These calculated values have been blurred a little, so none is exact

The Ti_Hf-V_O complex in ferroelectric orthorhombic HfO2 was studied in approximate HSE06, where its (+1/-1) level measured from the valence band maximum equals 4.29 eV.
Within approximate HSE06, a C vacancy beside O on the C site in 4H-SiC is found to have a transition level above valence band (+2/+1) of 1.8 eV.
Within approximate HSE06, an extra, interstitial hydrogen atom beside a beryllium atom occupying a boron site in h-BN is found to have an energy of the 0/-2 transition above the valence band top of 4.99 eV.
Within approximate HSE06, a complex of substitutional Si on the Zr sublattice and Si substituting for Zr in monoclinic ZrO2 (P21/c) (remark: some electrons of Si_Zr–Si_Zr(-2) may be the host's own) is found to have a transition level above valence band (0/-2) of 4.4 eV.
Within approximate HSE06, the 1NN complex of a vacant O site with As at a site normally held by Si in α-quartz SiO2 (P3221) (remark: the host may rearrange around As_Si–v_O(+2); As_Si–v_O(+2) may not be converged; the host may rearrange around As_Si–v_O(+1)) is found to have a position of the +2/+1 level above the VBM of 0.44 eV.
Within approximate HSE06, N at a site normally held by S and one F atom in place of a host S atom on neighbouring sites in bulk 2H-MoS2 is found to have a transition level above valence band (0/-1) of 1.31 eV.
A complex of substitutional La on the Zr sublattice and N on the O site in zircon-type ZrSiO4 was studied in approximate HSE06 (remark: La_Zr–N_O(+3) may not be converged; the host may rearrange around La_Zr–N_O(+3)), where its transition level above valence band (+3/+1) equals 1.16 eV.
Within approximate HSE06, one Te atom in place of a host Si atom with Se at a site normally held by Si as its nearest neighbour in silicon is found to have a thermodynamic charge transition level (+1/0) from the valence band of 1.11 eV.
Within approximate HSE06, the N interstitial next to the B_Ga substitutional defect in wurtzite GaN (P63mc) is found to have a transition level above valence band (+3/+2) of -0.04 eV.
N on O's site in anatase TiO2 (I41/amd) was studied in approximate HSE06, where its (+5/-1) level measured from the valence band maximum equals 1.95 eV.
The Hf_Al-V_O complex in θ-Al2O3 (C2/m) was studied in approximate HSE06 (remark: at or just beyond a band edge in HSE06), where its (-1/-3) level measured from the valence band maximum equals 7.05 eV.
A single O vacancy and a vacant O site on neighbouring sites in hafnon, HfSiO4 was studied in approximate HSE06, where its transition level above valence band (-2/-3) equals 6.25 eV.
Within approximate HSE06, Al on La's site next to interstitial H in A-La2O3 is found to have a +1/-1 level, VBM-referenced of 3.61 eV.
A complex of boron replacing a magnesium atom and boron at a magnesium site in rock-salt MgO was studied in approximate HSE06, where its energy of the +2/0 transition above the valence band top equals 3.83 eV.
Mg substituting for Sn in rutile SnO2 (P42/mnm) was studied in approximate HSE06, where its thermodynamic charge transition level (-1/-2) from the valence band equals 1.39 eV.
Within approximate HSE06, an empty Y lattice site as a nearest neighbour of a single H interstitial in bixbyite Y2O3 is found to have a -2/-4 thermodynamic level (from VBM) of 5.07 eV.
Within approximate HSE06, one Hf atom in place of a host Al atom adjacent to Zr at a site normally held by Al in w-AlN is found to have a transition level above valence band (0/-1) of 4.51 eV.
The C_O-Cl_O complex in β-Ga2O3 (C2/m) was studied in approximate HSE06, where its +1/-1 level, VBM-referenced equals 3.49 eV.
Within approximate HSE06, a nearest-neighbor pair of Ti at a Hf site and a Sr atom occupying a Hf site in HfZrO4 (Pc) (an ordered alloy) is found to have a thermodynamic -2/-3 level above the valence band of 4.16 eV.
Within approximate HSE06, an interstitial H atom in the first coordination shell of a single C atom replacing O in bixbyite In2O3 (remark: C_O–H_i(+7) may not be converged; the host may rearrange around C_O–H_i(+5); C_O–H_i(+5) may not be converged) is found to have a transition level above valence band (+7/+5) of 1.19 eV.
Mg substituting for Sc and Al at a site normally held by Sc side by side in bixbyite Sc2O3 was studied in approximate HSE06 (remark: the host may rearrange around Al_Sc–Mg_Sc(+1); the host may rearrange around Al_Sc–Mg_Sc(+2)), where its transition level above valence band (+2/+1) equals 0.15 eV.
A vacancy on the Ga sublattice as a nearest neighbour of Li occupying one Zn site in crystalline InGaZnO4, with Ga and Zn ordered in rows was studied in approximate HSE06 (remark: the host may rearrange around Li_Zn–v_Ga(+2); the host may rearrange around Li_Zn–v_Ga(+1); Li_Zn–v_Ga can rearrange into a lower defect), where its +2/+1 charge-state transition energy above the VBM equals 0.43 eV.
Within approximate HSE06, Te in place of one P atom in zinc-blende GaP (remark: the host may rearrange around Te_P(-1); at or just beyond a band edge in HSE06) is found to have an energy of the +1/-1 transition above the valence band top of 2.23 eV.
Within approximate HSE06, O substituting for As next to O in place of one As atom in zinc-blende GaAs (F-43m) (remark: the host may rearrange around O_As–O_As(0)) is found to have a +2/0 ionization level above the VBM of 0.09 eV.